Properties predicted by machine learning for materials that may not exist (not calculations)

| formula | space group | system | method | migration barrier E_m [eV] |
|---|---|---|---|---|
| Ca2SnSe4 | Pbam | calcium vacancy migration, ion charge: 2, path: the easiest | ML-r2SCAN on a learned potential's paths | 0.62 |
| MnPd | P4/mmm | Pd migration by the vacancy mechanism, path: the easiest | ML-r2SCAN on a learned potential's paths | 1.41 |
| Si3Al | Fm-3m | silicon vacancy migration, path: the easiest | ML-r2SCAN on a learned potential's paths | 0.38 |
| ZnMg3S4 | R3m | S migration by the interstitial mechanism, path: the easiest | ML-r2SCAN on a learned potential's paths | 0.57 |